Surrogate-model predictions

Compound, Symmetry, System, Functional, Remark, Result
monoclinic HfO2, P21/c, Ag on Hf's site next to C on O's site, ML-HSE06, shallow levels aren't counted, (-2/-1) charge transition level above the VBM 3.76 eV
4H-SiC, -, F_C–Cl_C complex, ML-predicted HSE06, shallow levels aren't counted, (0/+1) charge transition level below the CBM 0.68 eV
corundum (Al2O3), -, O_i–K_Al complex, ML-predicted HSE06, shallow levels aren't counted, (0/+1) charge transition level below the CBM 7.05 eV